ML-r²SCAN gives AlGaPt2La (P4/nmm) an atomization energy per atom of 5.50 eV atom⁻¹.

ML-r²SCAN predicts that MoAl4UO12 (P1) has an atomization energy per atom of 6.33 eV atom⁻¹.

ML-r²SCAN predicts that La8RhSn2 (C2/m) has an atomization energy per atom of 4.50 eV atom⁻¹.

ML-r²SCAN gives Zn5Bi2As2IrAu (I4/mcm) an atomization energy per atom of 2.69 eV atom⁻¹.